Output of a DFT surrogate for known or invented materials

Sr2MgTeO6 [No. 166] by ML-r2SCAN+U (remark: without LO-TO splitting) -> highest zone-center phonon frequency 794 cm-1
Ca2SnTe2PdO12 [No. 25] by ML-r2SCAN meta-GGA (remark: without LO-TO splitting) -> highest zone-center phonon frequency 747 cm-1
Nb3B4 [No. 71] by ML-r2SCAN meta-GGA (remark: without LO-TO splitting) -> highest zone-center phonon frequency 753 cm-1
RbGdO2 [R-3m] by ML-r2SCANh (remark: without LO-TO splitting) -> highest zone-center phonon frequency 462 cm-1
AgInP4S6 [No. 143] by ML-r2SCAN+rVV10 (remark: without LO-TO splitting) -> highest zone-center phonon frequency 542 cm-1
CuThN2 [No. 166] by ML-r2SCAN meta-GGA (remark: without LO-TO splitting) -> highest zone-center phonon frequency 711 cm-1
Li2Ta2TiHgO9 [No. 15] by ML-r2SCAN meta-GGA (remark: without LO-TO splitting) -> highest zone-center phonon frequency 875 cm-1
Zn7Cu3Ru21Au [P3m1] by ML-r2SCAN meta-GGA (remark: without LO-TO splitting) -> highest zone-center phonon frequency 295 cm-1
Na3AuGe5 [No. 189] by ML-r2SCAN meta-GGA (remark: without LO-TO splitting) -> highest zone-center phonon frequency 242 cm-1
La2AgBiTe5 [No. 62] by ML-r2SCAN meta-GGA (remark: without LO-TO splitting) -> highest zone-center phonon frequency 161 cm-1
BaCa3Hg3GeRu3O15 [P-1] by ML-r2SCAN+rVV10 (remark: without LO-TO splitting) -> highest zone-center phonon frequency 742 cm-1
TlCoW2O3F8 [No. 2] by ML-r2SCAN+U (remark: without LO-TO splitting) -> highest zone-center phonon frequency 937 cm-1
CoPO4 [No. 152] by ML-r2SCAN meta-GGA (remark: without LO-TO splitting) -> highest zone-center phonon frequency 1151 cm-1
Sc6SeS5 [P-3m1] by ML-r2SCAN meta-GGA (remark: without LO-TO splitting) -> highest zone-center phonon frequency 354 cm-1
CaMnSbO7 [No. 31] by ML-r2SCAN+U (remark: without LO-TO splitting) -> highest zone-center phonon frequency 920 cm-1